Neural-network predictions (not simulated directly):

When a-S-As-Se-Ga-Ge (24 at.% As, 21 at.% Se, 12 at.% Ga and 3 at.% Ge, balance S) is calculated with ML-r2SCAN+D3 (remark: a learned potential made the glass), the formation energy per atom (ΔE<sub>f</sub>) is -0.23 eV/atom.